Surrogate-model predictions for materials that may not exist

an ML model of a learned potential gives a-Ge31Sb22S47 a ρ of 4.0 g/cm³.
ML-r²SCAN predicts that SmRhPt in Pnma (remark: 4f levels left out) has a predicted bandgap of 0.0 eV.
ML-r²SCAN predicts that the Y-Zn-Ga compound Y3Zn2Ga in P4/mmm has a plasma energy ħω_p of 3.5 eV.
ML-r2SCAN+U gives the (10-1) surface of Li3Ni4VO8 in C2/m a valence band maximum below the vacuum level of 4.9 eV.
ML-r²SCAN gives crystalline Hf3Al/a-Al2O3, with 2 interfacial O atoms per nm² (remark: a learned potential made the glass; this method failed a lab check) an effective work function of 3.6 eV.
an ML model of the study of a defect (r2SCAN, against HSE06's band edges) predicts that hydrogen at an interstitial site (H_i) in barium tin oxide (BaSn3O4) in P-62c (remark: further charges may be stable) has a formation energy of the defect with the Fermi level at mid-gap, under growth conditions that favour it of 1.3 eV.
ML-r²SCAN gives Nb2Pt3Si6Ta in P21/m a ΔHf of -0.6 eV atom⁻¹.
ML-HSE06 gives CdInPS in P3m1 a high-frequency dielectric constant of 7.0.
ML-r2SCAN+rVV10 predicts that amorphous 43.1Al2O3·54TiO2·2.9Lu2O3 (remark: a learned potential made the glass) has an elastic modulus (E) of 144 GPa.
ML-r2SCAN+rVV10 predicts that a-Si51C12O27H10 (2.765 g/cm3) (remark: a learned potential made the glass) has an elastic modulus (E) of 171 GPa.
ML-r²SCAN predicts that a solid solution of yttrium in nickel at a temperature of 900 K has a GB segregation free energy of -1.7 eV.
ML-r²SCAN gives the Ti-Mo-Ni compound Ti3MoNi12 in Im-3m a ΔHf of -0.3 eV atom⁻¹.
ML-r²SCAN predicts that GeO6SeTi in P-31c has a ΔHf of -1.8 eV atom⁻¹.
ML-r2SCAN+rVV10 gives amorphous 66.3SiO2·25TiO2·8.7Al2O3 (remark: a learned potential made the glass) a ρ of 2.6 g/cm³.
ML-r2SCAN+rVV10 predicts that cesium lead cadmium telluride (Cs2PbCd2Te4) in C2/m has a predicted bandgap of 1.6 eV.
ML-r2SCAN+rVV10 gives a (101)-oriented surface of bismuth thiophosphate (BiPS4) in Ibca a surface energy σ of 0.3 J/m^2.
ML-r²SCAN predicts that a solid solution of sulfur in rhodium at a temperature of 650 K has a GB segregation free energy of -1.6 eV.
ML-r²SCAN predicts that Cs6Ga3S5Cl5 in I-43m has a ΔHf of -1.7 eV atom⁻¹.
ML-r²SCAN predicts that the Pa-Pd-Al compound Pa3Pd2Al3 in Cmcm has a compression modulus of 107 GPa.
ML-HSE06, on the structure from r2SCAN+rVV10 predicts that CuO6P2Sb in I-42m has an ε∞ (HSE06) of 3.3.
ML-r2SCAN+rVV10 predicts that the (10-10) surface of Ti2Nb3Rh4 in P-3m1 has a surface energy σ of 2.5 J/m^2.
ML-r²SCAN predicts that the neutral indium vacancy (VIn) in Sr-In compound SrIn8 in I4/mmm (In-rich) has a ΔEf of 0.1 eV.
ML-r2SCAN+rVV10 with HSE06 band edges predicts that the 1L α-In2Se3 (tetrahedral In down)/Re(0001) interface (remark: this method failed a lab check) has an n-SBH of 0.1 eV.
ML-r2SCAN+rVV10 gives the BaPd(010) (Cmcm)/B6O(10-11) (R-3m) interface (remark: this method failed a lab check) a work of separation W_sep of 2.1 J/m^2.